Estimated by a model fitted to DFT

Calculations on the (As_N–Hf_Ga) defect complex in hexagonal gallium mononitride with ML-estimated HSE06 yield a binding energy for As_N[+] + Hf_Ga[+] ⇌ (As_N–Hf_Ga)[2+] (positive = bound) of -0.53 eV. Calculations on the (I_O–Sr_Hf) defect complex in ferroelectric orthorhombic hafnium dioxide with surrogate HSE06 yield a binding energy for EF at the CBM (positive = bound) of 0.53 eV.